Estimates for ideal, clean interfaces

With ML-r2SCAN+rVV10, we obtain for TaN(10-11) [P-6m2]/FeAl3Si2(100) an interface separation energy of 3.33 J m⁻². With ML-r2SCAN+rVV10, we obtain for P63/mmc Ru(0001) on Fddd Sc2Te3(001) (remark: this method failed a lab check: work of separation) an interface separation energy of 1.84 J m⁻².